Task: estimate the ML-r2SCAN+U result for Zn2FePO6 (R3).
Answer: conduction-band effective mass 18.0 m0

Task: estimate the ML-r2SCAN+rVV10 result for BaLuIn2AgTe8 (Pm).
Answer: conduction-band effective mass 0.40 m0